# Approximate values from a learned model for real and hypothetical materials (not first-principles results)

formula	symmetry	system	method	remark	result
amorphous Al0.8Hf0.2O0.36N0.83 gate dielectric on 4H-SiC	-	-	ML-r2SCAN with hybrid band edges	a learned potential made the glass; this method failed a lab check	conduction-band offset ΔEc (Al0.8Hf0.2O0.36N0.83 relative to 4H-SiC) 0.26 eV
bismuth(0001) in contact with C-terminated ditungsten carbide (110)	-	-	ML-r2SCAN+rVV10	this method failed a lab check	W_sep 1.02 J/m2
In0.6875Al0.3125As0.625P0.375/AlAs1−xPx (x = 0.75) heterostructure on InP(001)	-	-	ML-HSE06 with spin–orbit coupling	this method failed a lab check	conduction band lineup (AlAs0.25P0.75 measured from In0.6875Al0.3125As0.625P0.375) -0.10 eV
ZnSb2	P4_32_12, No. 96	Zn vacancy diffusion, ion charge: 2, path: the easiest	ML-HSE06 on a learned potential's paths	-	diffusion barrier 1.07 eV